A fitted model's guesses

Crystal  Symmetry  Theory  Hole mass [m_e]
monoclinic RbAlTeS  Cc, monoclinic  ML-r2SCAN+rVV10  1.25